Calculated results with some random noise added

approximate HSE06 gives Mg on Hf's site next to Si on Hf's site in monoclinic HfO2 (P21/c) (remark: the host may rearrange around Mg_Hf–Si_Hf(0)) a binding energy in the neutral charge state of 1.09 eV.

approximate HSE06 predicts that the O_N-Si_B pair in BN (F-43m) has a binding energy (Fermi level at the valence band's top) of -0.88 eV.

approximate HSE06 gives the P_Ge-P_Ge complex in quartz-type GeO2 a binding energy (positive if they attract) (Fermi level at mid-gap) of -0.94 eV.

approximate r2SCAN predicts that S(i)(+2) in Y2O3 (bixbyite) has a migration barrier (in all three dimensions) of 1.56 eV.

approximate DFT-HSE06 gives Sc on the Si site complexed with vanadium on the Si site in 4H-carborundum an E$_{bind}$ (neutral pair from neutral constituents, energy released on pairing) of 1.38 eV.

approximate HSE06 gives substitutional Cd on the Ga site immediately neighbouring one Zn atom in place of a host Ga atom in zinc-blende GaP (F-43m) a binding energy (positive if they attract) (Cd_Ga(-1) + Zn_Ga(-1) + 2 h⁺ → Cd_Ga–Zn_Ga(0)) of 0.38 eV.

approximate HSE06 predicts that O on interstitial sites, q = 0 in InP (F-43m) (zinc-blende) has a migration energy (in all three dimensions) of 2.45 eV.

approximate HSE06 gives Si on B's site next to Si on B's site in zinc-blende BAs a binding energy (Fermi level at the conduction band's bottom) of 0.43 eV.

approximate HSE06 predicts that one Mg atom in place of a host Zr atom paired with Mg on the Zr sublattice at nearest-neighbour distance in monoclinic ZrO2 has an association energy for Mg_Zr(-2) + Mg_Zr(-2) → Mg_Zr–Mg_Zr(-4) of -1.03 eV.

approximate HSE06 gives substitutional Ca on the Ga site and substitutional Hf on the Ga site side by side in β-Ga2O3 a binding energy (positive if they attract) (Fermi level at the host's own trapped hole's level) of 0.42 eV.

approximate r2SCAN gives the +5 state of P in interstitial configuration in Y3Al5O12 (garnet) a hopping barrier for long-range diffusion (in all three dimensions) of 3.25 eV.

approximate r2SCAN gives diffusing Ti interstitials in charge state +2 in ZnS (zinc-blende, unpaired electrons: 2) a long-range migration barrier (in all three dimensions) of 1.31 eV.

approximate HSE06 gives a hafnium atom occupying an aluminum site in θ-Al2O3 a 0/-1 thermodynamic level (from VBM) of 5.28 eV.

approximate HSE06 predicts that As replacing a C atom next to O replacing a C atom in C (Fd-3m) has a charge transition level (+2/+1) below the conduction band minimum of 4.29 eV.

approximate r2SCAN gives diffusing Pt interstitials with charge 0 in YOF (rhombohedral) a migration barrier (within the (0 0 1) plane) of 1.33 eV.

approximate HSE06 predicts that the N_O-V_O complex in rock-salt MgO has a binding energy (attraction positive) for N_O(0) + v_O(+2) → N_O–v_O(+2) of -0.08 eV.

approximate HSE06 gives the Si_In-V_In pair in bixbyite In2O3 (remark: the host may rearrange around Si_In–v_In(+1)) a binding energy (Fermi level at mid-gap) of 1.07 eV.

approximate HSE06 predicts that one W atom in place of a host Hf atom as a nearest neighbour of the Si_Hf substitutional defect in Hf0.5Zr0.5O2 in hafnia's polar orthorhombic form, with Hf and Zr in alternate (001) planes has an equilibrium binding energy at mid-gap of 1.08 eV.

approximate HSE06 predicts that a Se atom occupying an As site beside B replacing a Ga atom in zinc-blende GaAs has a binding energy at E_F = the valence band's top of -0.16 eV.

approximate HSE06 predicts that the first-neighbour pair formed by an interstitial O atom and the Al_Ga substitutional defect in InGaZnO4 (P2/m) (an ordered alloy) has a location of ε(0/-2) above the valence band edge of 2.66 eV.

approximate HSE06 predicts that the nearest-neighbour pair of one N atom in place of a host O atom and an extra H atom between lattice sites in anatase TiO2 (I41/amd) has a complex binding energy, N_O(-1) + H_i(+1) → N_O–H_i(0) of 0.93 eV.

approximate HSE06 gives a nearest-neighbor pair of a Si_In substitution and substitutional Si on the In sublattice in CuAu-I ordered InGaAs2 (P-4m2) (an ordered alloy) a binding energy with pair and constituents neutral of -0.28 eV.

approximate HSE06 gives the nearest-neighbour configuration of an interstitial F atom and the Ca vacancy in fluorite CaF2 (remark: the host may rearrange around v_Ca(0)) a binding energy of the pair in charge state 0 of 1.24 eV.

approximate HSE06 predicts that N at an interstitial site immediately neighbouring B occupying one Al site in wurtzite AlN (P63mc) has a location of ε(+1/0) above the valence band edge of 1.21 eV.